Surrogate-model predictions

MgO (space group Fm-3m), Lu_Mg-H_i associate / ML-estimated HSE06 / binding energy E_b for neutral defects (positive if bound) 3.38 eV
diamond-cubic Ge (space group Fd-3m), Al_Ge-Mo_Ge associate / surrogate HSE06 / binding energy E_b for (Al_Ge–Mo_Ge)^{+} from Al_Ge^{-} + Mo_Ge^{2+} (positive if bound) 0.79 eV
wurtzite AlN (space group P63mc), Ba_Al-Si_Al associate / estimated HSE06 / binding energy E_b for neutral defects (positive if bound) 4.9 eV
β-Si3N4, C_N-Mg_Si associate / estimated HSE06 / binding energy E_b for (C_N–Mg_Si)^{2-} from C_N^{0} + Mg_Si^{2-} (positive if bound) -0.33 eV